Surrogate-model predictions

With ML-predicted HSE06 hybrid DFT, we obtain for the K–Y complex (K_i–Y_Hf) in HfO2 [Pca21, No. 29] a binding energy of the complex (energy released on pairing) for Fermi level at the host's own trapped hole's level of 0.03 eV.

With surrogate HSE06 hybrid DFT, we obtain for N on O's site next to interstitial K in alpha-Al2O3 [R-3c] a binding energy of the complex (energy released on pairing) for (N_O–K_i)^{+} formed from N_O^{0} + K_i^{+} of 0.2 eV.

Calculations on the Cl–Na complex (Cl_i–Na_Si) in zircon-type ZrSiO4 with estimated HSE06 hybrid DFT yield a binding energy of the complex (energy released on pairing) for Fermi energy at the valence band edge of 0.59 eV.

Calculations on the Be–Sn complex (Be_i–Sn_Al) in wurtzite AlN with estimated HSE06 hybrid DFT yield a binding energy of the complex (energy released on pairing) for (Sn_Al–Be_i)^{3+} formed from Sn_Al^{+} + Be_i^{2+} of -1.22 eV.